Machine-learning estimates, not calculations

ZrB2(10-11) [P6/mmm] on top of PrPt2(110) [Fd-3m] | estimated r²SCAN+rVV10 | work of separation 3.43 J m⁻²
Mo(110) on TaN-ended TaN(10−11) (tungsten carbide structure) | estimated r²SCAN+rVV10 (remark: this method has passed no lab check, and failed one on pairs that react) | work of separation 4.37 J m⁻²
CoGa(110) [Pm-3m] on top of ZrS2(0001) [P-3m1] | estimated r²SCAN+rVV10 (remark: this method failed a lab check: work of separation) | work of separation 0.68 J m⁻²
Pm-3m RuAl(111) on P63/mmc Nb4AlC3(0001) | estimated r²SCAN+rVV10 | work of separation 5.25 J m⁻²
Fddd TiSi2(010) on P2/c YTaO4(001) | estimated r²SCAN+rVV10 (remark: this method failed a lab check: work of separation) | work of separation 1.08 J m⁻²
PdCoO2(01-12) [R-3m] on top of RbTmO2(10-14) [R-3m] | estimated r²SCAN+rVV10 (remark: this method failed a lab check: work of separation) | work of separation 1.07 J m⁻²
Th(100) [Fm-3m] on top of Pt2Si3(0001) [P6_3/mmc] | estimated r²SCAN+rVV10 | work of separation 3.32 J m⁻²
P63/mmc Be(0001) on R-3m NaHF2(01-12) | estimated r²SCAN+rVV10 (remark: this method failed a lab check: work of separation) | work of separation 0.32 J m⁻²